Estimated by a model fitted to DFT

compound & space group & case & method & remark & result \\
\hline
Si2N2O & Cmc21 & interstitial K beside a C atom occupying an O site & estimated HSE06 & - & reaction energy gain for C_O(+1) + K_i(+1) → C_O–K_i(+2) -0.31 eV \\
2H-MoS2 & - & interstitial Cl next to interstitial N & ML-estimated HSE06 & shallow levels aren't counted & energy of the +2/+1 transition above the valence band top 0.09 eV \\
cubic BN & - & complex of one Si atom in place of a host N atom and a single Cr interstitial at nearest-neighbour separation & ML-estimated HSE06 & shallow levels aren't counted & +1/0 ionization level above the VBM 3.65 eV \\
Cu2O & Pn-3m & Mn migration by the interstitial mechanism, cuprite, charge +2 & ML-HSE06 & - & migration barrier 0.47 eV \\
rhombohedral LaAlO3 & - & Ag on La's site next to Zr on La's site & ML-HSE06 & - & energy lowering upon pairing, Ag_La(+1) + Zr_La(+1) → Ag_La–Zr_La(+2) 0.18 eV \\
monoclinic HfO2 & - & Cr_i-H_i complex & surrogate HSE06 & - & association energy for Cr_i(+3) + H_i(+1) → Cr_i–H_i(+4) -0.51 eV \\
4H-SiC & - & nearest-neighbor pair of an O atom occupying a Si site and B at a C site & ML-predicted HSE06 & - & Fermi-level-dependent binding energy at the valence band's top 2.24 eV \\
α-Al2O3 & - & nearest-neighbour configuration of the O interstitial and substitutional Sc on the Al site & ML-estimated HSE06 & - & charge-conserving binding energy for Sc_Al(0) + O_i(-2) → Sc_Al–O_i(-2) 0.93 eV \\
B3 AlAs & - & magnesium on the aluminum site paired with a fluorine atom at an interstitial site & surrogate HSE06 & - & binding energy (positive if they attract) (Mg_Al(-1) + F_i(-1) → Mg_Al–F_i(-2)) -0.13 eV \\
hexagonal La2O3 & - & Sr on the La sublattice next to an extra K atom between lattice sites & estimated HSE06 & - & binding energy (positive if they attract) (Sr_La(-1) + K_i(-1) → Sr_La–K_i(-2)) 0.14 eV \\
β-Si3N4 & - & substitutional C on the Si site immediately neighbouring C on the Si sublattice & ML-estimated HSE06 & shallow levels aren't counted & location of ε(-1/-2) above the valence band edge 3.8 eV \\
monoclinic ZrO2 & - & H_i interstitial beside Mo on the Zr site & ML-HSE06 & shallow levels aren't counted & energy of the +3/+2 transition above the valence band top 2.6 eV \\
alpha-quartz GeO2 & P3121 & complex of the C_O substitutional defect and one Cu atom in an interstitial position at nearest-neighbour separation & surrogate HSE06 & shallow levels aren't counted & distance of the +3/+2 level below the conduction band 4.14 eV \\
crystalline InGaZnO4, with Ga and Zn ordered in rows & - & nearest-neighbor pair of tungsten on the gallium site and a rhenium atom occupying an indium site & ML-estimated HSE06 & - & complex binding energy, Re_In(0) + W_Ga(+1) → Re_In–W_Ga(+1) 0.28 eV \\
monoclinic Ga2O3 & - & first-neighbour pair formed by substitutional Ca on the Ga site and Mg occupying one Ga site & ML-predicted HSE06 & - & binding energy in the neutral charge state 0.55 eV \\
wurtzite ZnO & - & Nb in interstitial configuration, q = +3 & estimated HSE06 & - & rate-limiting migration barrier 1.21 eV \\